## Ni2TaSi [Fm-3m], neutral Ni vacancy
ML-DFT (r2SCAN) results
vacancy-induced change in total magnetic moment: 0.00 μ_B

## cubic FeLiO8Ti4 [No. 216], neutral O monovacancy
ML-DFT (r2SCAN) results
vacancy-induced change in total magnetic moment: -0.01 μ_B

## tetragonal AgAs2Ga3Te2 [No. 115], neutral Te monovacancy
ML-DFT (r2SCAN) results
vacancy-induced change in total magnetic moment: 0.00 μ_B

## monoclinic FeLu2O6Ti [No. 14], neutral O monovacancy
ML-r2SCAN+U results
vacancy-induced change in total magnetic moment: 0.00 μ_B

## NbVN2 [P63/mmc], neutral N vacancy
ML-DFT (r2SCAN) results
vacancy-induced change in total magnetic moment: 0.04 μ_B

## trigonal LiSc3Se14Y6 [No. 143], neutral Se monovacancy
ML-DFT (r2SCAN) results
vacancy-induced change in total magnetic moment: 0.01 μ_B

## orthorhombic Mo2PtTh2 [No. 25], neutral Mo monovacancy
ML-r2SCAN+D4 results
vacancy-induced change in total magnetic moment: 0.00 μ_B

## olivine GeMgMnO4, neutral O monovacancy
ML-DFT (r2SCAN) results
vacancy-induced change in total magnetic moment: 0.00 μ_B

## tetragonal PbSc [No. 141], neutral Sc monovacancy
ML-DFT (r2SCAN) results
vacancy-induced change in total magnetic moment: 0.00 μ_B

## Rb2NaAgSe2 [Ibam], neutral Se vacancy
ML-r2SCAN+rVV10 results
vacancy-induced change in total magnetic moment: 0.00 μ_B

## tetragonal AlFeTa4 [No. 124], neutral Ta monovacancy
ML-DFT (r2SCAN) results
vacancy-induced change in total magnetic moment: 0.04 μ_B

## RaLiCu15B17AuS35 [P-4], neutral Cu vacancy
ML-DFT (r2SCAN) results
vacancy-induced change in total magnetic moment: 0.00 μ_B

## trigonal BaCaGeO4 [No. 143], neutral O monovacancy
ML-DFT (r2SCAN) results
vacancy-induced change in total magnetic moment: 0.00 μ_B

## tetragonal Ga2SeSi [No. 122], neutral Ga monovacancy
ML-r2SCAN+rVV10 results
vacancy-induced change in total magnetic moment: 0.01 μ_B

## Li3Ga8AgSb4Te6S2 [Cmc21], neutral Te vacancy
ML-r2SCAN+rVV10 results
vacancy-induced change in total magnetic moment: 0.00 μ_B

## monoclinic LiMo8O32Pb7 [No. 5], neutral O monovacancy
ML-DFT (r2SCAN) results
vacancy-induced change in total magnetic moment: 0.04 μ_B